Approximate values: calculated results with some random noise added.

The table lists the approximate r²SCAN segregation energy at the deepest site for nickel containing dissolved chromium at 650 kelvin as -0.08 eV.
At the approximate r2SCAN+rVV10 with HSE06 band edges level, the hole barrier from the lower sheet into the upper for Mo0.25W0.75Te2 on PtSe2 (remark: this method failed a lab check: barrier for holes) is about -1.15 eV.
For the segregation energy at the deepest site for Zn in Ag at 550 K, the approximate r²SCAN value is about -0.08 eV.
Using approximate r²SCAN, we find that the segregation energy (from the interior of GaAs) for Al0.25Ga0.75As on (001) GaAs with Bi substitution for As at the interface (sheet concentration of 0.78×10¹⁴ atoms/cm²) is about -0.02 eV.
Evaluating the energy relative to the main interface site (in place of N, in the second atomic layer of GaN) for Al0.25Ga0.75N on (0001) GaN with Te substitution for N at the interface (sheet concentration of 2.85×10¹⁴ atoms/cm²) with approximate HSE06 gives about 0.0 eV.
Entry for the interface of In0.0625Al0.9375N with GaN, (0001) orientation, at the in-plane lattice constant of GaN (remark: this method failed a lab check: barrier for holes): approximate HSE06 with spin–orbit coupling hole barrier from the first layer into the second = -0.33 eV.
The short answer is that the approximate HSE06 metastable transition level below conduction band (-3/-4) for the Sn_Hf-Sn_Hf associate in monoclinic HfO2 (remark: some electrons of Sn_Hf–Sn_Hf(-4) may be the host's own; the host may rearrange around Sn_Hf–Sn_Hf(-4)) is 0.85 eV.
Method: approximate r²SCAN; property: binding energy (positive if they attract) (v_Sc(-1) + H_i(+1) → v_Sc–H_i(0)); structure: the v_Sc-H_i associate in bixbyite O3Sc2; value: about 1.16 eV.
